## Ba$_{4}$ZnNi$_{3}$F$_{16}$ (space group I4/mcm)
ML-r2SCAN shifted to the HSE06 gap results
long-wavelength birefringence: 0.006

## TlCaSeCl (space group R3m)
ML-r2SCAN+rVV10 shifted to the HSE06 gap results
long-wavelength birefringence: 0.027

## NaGaSiO4 (space group R3)
ML-r2SCAN shifted to the HSE06 gap results
long-wavelength birefringence: 0.007

## AcRe$_{2}$O$_{8}$Br (space group C2/m)
ML-r2SCAN shifted to the HSE06 gap results
long-wavelength birefringence: 0.05

## K3Sc6MnIn2S12 (space group C2/c)
ML-r2SCAN shifted to the HSE06 gap results
long-wavelength birefringence: 0.24

## C$_{6}$H$_{16}$I$_{2}$GeP$_{2}$ (space group C2/c)
ML-r2SCAN+rVV10 shifted to the HSE06 gap results
long-wavelength birefringence: 0.14

## Ni$_{2}$Hg$_{3}$Br$_{4}$F$_{6}$ (space group Pbcn)
ML-r2SCAN shifted to the HSE06 gap results
long-wavelength birefringence: 0.20

## C19H16INO (space group P21)
ML-r2SCAN+rVV10 shifted to the HSE06 gap results
long-wavelength birefringence: 0.24